Estimates for ideal, clean interfaces

Compound  Functional  Remark  Ideal work of separation [J m⁻²]
cubic LaRu2 (110)/cubic K (100) stack  estimated r²SCAN+rVV10  -  0.8
cubic Mo3Ga (100)/cubic Tl2PtCl6 (111) stack  estimated r²SCAN+rVV10  this method failed a lab check: work of separation  1.8
tetragonal Mo5Si3 (110)/hexagonal Hf2S (10-12) stack  estimated r²SCAN+rVV10  -  3.7
orthorhombic Ca2Si (100)/tetragonal SnO2 (101) stack  estimated r²SCAN+rVV10  -  2.2
hexagonal MoN (10-10)/cubic Ba2MgWO6 (100) stack  estimated r²SCAN+rVV10  this method failed a lab check: work of separation  2.2
P4/mmm TaRu(110) on Fm-3m CoSi2(110)  estimated r²SCAN+rVV10  -  4.4
cubic HfN (100)/cubic Bi2Ir2O7 (100) stack  estimated r²SCAN+rVV10  -  3
P4/mmm BaNb4O6(001) on P4/nmm TmOI(001)  estimated r²SCAN+rVV10  this method failed a lab check: work of separation  0.6
Cd(0001) on AlF3(01−12) (rhombohedral trifluoride structure)  estimated r²SCAN+rVV10  this method failed a lab check: a work of adhesion's change between two substrates  0.3
cubic Rh (111)/TiO2 (101) (P4_2/mnm) stack  estimated r²SCAN+rVV10  this method failed a lab check: work of separation  1.6
cubic LaZn (110)/cubic HfPdSn (110) stack  estimated r²SCAN+rVV10  this method failed a lab check: work of separation  2.6
Pm-3m LaPb3(110) on P-3m1 MgCl2(0001)  estimated r²SCAN+rVV10  this method failed a lab check: work of separation  0.2
cubic YRh2 (111)/cubic NaCl (100) stack  estimated r²SCAN+rVV10  this method failed a lab check: work of separation  0.8
orthorhombic SrNbO3 (100)/orthorhombic LaScO3 (100) stack  estimated r²SCAN+rVV10  this method failed a lab check: work of separation  2.9
orthorhombic Ni2Si (100)/orthorhombic Mo2C (101) stack  estimated r²SCAN+rVV10  -  4.5
cubic Pd3Sn (100)/cubic SrHg (100) stack  estimated r²SCAN+rVV10  -  2.8
cubic RuAl (100)/orthorhombic ScSi (010) stack  estimated r²SCAN+rVV10  -  4.4
cubic Nb3Au (110)/cubic Na2O (110) stack  estimated r²SCAN+rVV10  this method failed a lab check: work of separation  2.2
trigonal HfTe2 (0001)/orthorhombic GdAlO3 (110) stack  estimated r²SCAN+rVV10  this method failed a lab check: work of separation  0.3
orthorhombic TiB (001)/tetragonal Ti5Te4 (110) stack  estimated r²SCAN+rVV10  -  1.9
cubic TiN (100)/tetragonal In (001) stack  estimated r²SCAN+rVV10  -  0.9
hexagonal Ti3SiC2 (10-12)/cubic SrS (100) stack  estimated r²SCAN+rVV10  this method failed a lab check: work of separation  0.7
cubic ThRh3 (111)/rhombohedral Ga2O3 (0001) stack  estimated r²SCAN+rVV10  this method failed a lab check: work of separation  2.1
Pm-3m ScPt(111) on R-3 La4Ti3O12(0001)  estimated r²SCAN+rVV10  this method failed a lab check: work of separation  1.9
film of Ga (010) on MnP-structured NiSi (011)  estimated r²SCAN+rVV10  this method has passed no lab check, and failed one on pairs that react  2.2
Immm K2PtS2(011) on R-3 CaSnO3(01-12)  estimated r²SCAN+rVV10  -  0.6
film of Na (110) on spinel-structured ZnGa2O4 (001)  estimated r²SCAN+rVV10  this method failed a lab check: a work of adhesion's change between two substrates  1.3
hexagonal Tm (10-10)/cubic HoRh (110) stack  estimated r²SCAN+rVV10  -  2.6
film of Re (0001) on rock salt-structured LiF (110)  estimated r²SCAN+rVV10  this method failed a lab check: a work of adhesion's change between two substrates  0.6
Cmcm Zr3AlN(001) on Cmcm YGe(111)  estimated r²SCAN+rVV10  -  2.4
cubic ThTe (110)/tetragonal Mo2B (001) stack  estimated r²SCAN+rVV10  -  2.9
tetragonal Pd4S (110)/tetragonal BiOF (001) stack  estimated r²SCAN+rVV10  this method failed a lab check: work of separation  0.9